ML-DFT-r2SCAN gives the (011) surface of ZrHg3Ge14N22 (space group P-1) an IP of 5.53 eV.

ML-r²SCAN+rVV10 gives a (100)-oriented TiONH surface (space group Pnma) an IP of 5.44 eV.

ML-DFT-r2SCAN gives a (110)-oriented Ge2GaPC4 surface (space group Pmn2_1) an IP of 5.13 eV.

ML-r²SCAN+rVV10 gives a (100)-oriented K7Hg4TlTe4 surface (space group P-43m) an IP of 3.63 eV.